Estimates, from a fitted model

For each compound: ML-estimated band-gap energy [eV]; ML-estimated volume modulus [GPa]; ML-estimated formation enthalpy [eV/atom]; ML-estimated highest phonon frequency [cm⁻¹]
Al2CdSi3H6O13 | 5.83, 67, -2.33, 2495
Ir0.6164Pt0.0536S2 | 1.33, 100, -0.45, 459
Nb0.06Ta0.94O2 | 0.31, 230, -2.87, 778
ScIn5Te9 | 0.94, 26, -0.56, 233
Cs3N | 1.02, 10, -0.11, 281
Ba8S5Se6Sm2 | 2.62, 45, -2.35, 240
KGaGe2S6 | 3.21, 27, -0.83, 455
NaAsMo2O7.2S0.8 | 2.72, 32, -1.78, 961
BaTa2N2O11 | 3.56, 54, -1.89, 1474
Cs0.8Na0.2Br | 6.70, 16, -2.05, 118
KErHgSe3 | 2.36, 32, -1.36, 218
Al0.7Ga0.3As0.56Sb0.44 | 1.47, 66, -0.40, 366
Cs2Be6S7 (space group P42nm) | 4.28, 44, -1.30, 671
K0.96Li0.04AsSe2 | 1.77, 16, -0.67, 302
Li0.5Rb0.5Ga2AgSe4 | 2.03, 38, -0.80, 348
WBr2O2 (space group Pmc2_1) | 2.23, 28, -1.44, 963